compound; method; remark; estimated optical band gap E_g from the Tauc plot [eV]
a-(ZrO2)0.94(SiO2)0.06; ML-r²SCAN with HSE06's shift; "a learned potential made the glass; this method failed a lab check"; 5.10
a-Nb0.43Zr0.4Sc0.17O1.684N0.297; ML-r²SCAN with HSE06's shift; "a learned potential made the glass; this method failed a lab check"; 3.61
a-(Nb2O5)0.336(TiO2)0.314(ZrO2)0.257(La2O3)0.093; ML-r²SCAN with HSE06's shift; "a learned potential made the glass; this method failed a lab check"; 4.25
a-(SiO2)0.919(Y2O3)0.081; ML-r²SCAN with HSE06's shift; "a learned potential made the glass; this method failed a lab check"; 6.71
a-(Ta2O5)0.358(Al2O3)0.257(Nb2O5)0.22(HfO2)0.165; ML-r²SCAN with HSE06's shift; "a learned potential made the glass; this method failed a lab check"; 4.47
a-(ZrO2)0.783(GeO2)0.13(Ta2O5)0.054(Al2O3)0.033; ML-r²SCAN with HSE06's shift; "a learned potential made the glass; this method failed a lab check"; 5.05
amorphous Ni57Hf22Y21 oxynitride with 14% N; ML-r²SCAN with HSE06's shift; "a learned potential made the glass; this method failed a lab check"; 3.65
a-(SiO2)0.63(B2O3)0.301(Al2O3)0.068; ML-r²SCAN with HSE06's shift; "a learned potential made the glass; this method failed a lab check"; 7.77
a-Si0.67Y0.21Al0.12O0.734N0.734; ML-r²SCAN with HSE06's shift; "a learned potential made the glass; this method failed a lab check"; 4.68
a-Ge9As13Sb17S61; ML-r²SCAN with HSE06's shift; "a learned potential made the glass; this method failed a lab check"; 2.12
a-In7Se58S35; ML-r²SCAN with HSE06's shift; "a learned potential made the glass; this method failed a lab check"; 1.54
a-As6Sb52Te20Se22; ML-r²SCAN with HSE06's shift; "a learned potential made the glass; this method failed a lab check"; 0.52
a-Ge41Sb10Se49; ML-r²SCAN with HSE06's shift; "a learned potential made the glass; this method failed a lab check"; 0.81
a-Si0.91Hf0.09O0.211N1.193; ML-r²SCAN with HSE06's shift; "a learned potential made the glass; this method failed a lab check"; 3.94
a-Ge4Sb37S59; ML-r²SCAN with HSE06's shift; "a learned potential made the glass; this method failed a lab check"; 1.79
amorphous Sb26Hf13Te61; ML-r²SCAN with HSE06's shift; "a learned potential made the glass; this method failed a lab check"; 0.89
a-Si0.53B0.22Ca0.18Y0.07O1.218N0.305; ML-r²SCAN with HSE06's shift; "a learned potential made the glass; this method failed a lab check"; 5.54
amorphous Ga82Zn11Mo7 oxide; ML-r²SCAN with HSE06's shift; "a learned potential made the glass; this method failed a lab check"; 3.62
a-Sb7Te64Se29; ML-r²SCAN with HSE06's shift; "a learned potential made the glass; this method failed a lab check"; 0.59
a-Ge18As40S42; ML-r²SCAN with HSE06's shift; "a learned potential made the glass; this method failed a lab check"; 1.51
amorphous Hf47Al35Ti18 oxide; ML-r²SCAN with HSE06's shift; "a learned potential made the glass; this method failed a lab check"; 4.31
a-(SiO2)0.919(K2O)0.081; ML-r²SCAN with HSE06's shift; "a learned potential made the glass; this method failed a lab check"; 6.98
a-(SiO2)0.81(Y2O3)0.077(B2O3)0.06(P2O5)0.054; ML-r²SCAN with HSE06's shift; "a learned potential made the glass; this method failed a lab check"; 6.90
a-(Al2O3)0.81(La2O3)0.13(Y2O3)0.06; ML-r²SCAN with HSE06's shift; "a learned potential made the glass; this method failed a lab check"; 6.22
a-(Y2O3)0.63(La2O3)0.37; ML-r²SCAN with HSE06's shift; "a learned potential made the glass; this method failed a lab check"; 5.10
a-Ge46P41Te13; ML-r²SCAN with HSE06's shift; "a learned potential made the glass; this method failed a lab check"; 0.39
a-(Al2O3)0.264(SiO2)0.4(Na2O)0.184(B2O3)0.152; ML-r²SCAN with HSE06's shift; "a learned potential made the glass; this method failed a lab check"; 6.21
amorphous S50Ge13P37; ML-r²SCAN with HSE06's shift; "a learned potential made the glass; this method failed a lab check"; 2.16
amorphous Al49Si26Ba25 oxide; ML-r²SCAN with HSE06's shift; "a learned potential made the glass; this method failed a lab check"; 5.90
a-(SnO2)0.66(ZrO2)0.27(ZnO)0.07; ML-r²SCAN with HSE06's shift; "a learned potential made the glass; this method failed a lab check"; 3.13
a-Zr0.86B0.14O0.493N0.958; ML-r²SCAN with HSE06's shift; "a learned potential made the glass; this method failed a lab check"; 2.85
a-(HfO2)0.65(Al2O3)0.166(PbO)0.123(Nb2O5)0.061; ML-r²SCAN with HSE06's shift; "a learned potential made the glass; this method failed a lab check"; 4.26